ML estimates for real and hypothetical materials

ML-r²SCAN run on tetragonal Ba₆Fe₈S₁₅ (I4/m), (101) surface plane finished: ionization energy = 4.22 eV
ML-r²SCAN run on orthorhombic Ca₂La₂O₅ (Pnma), (001) surface plane finished: ionization energy = 4.63 eV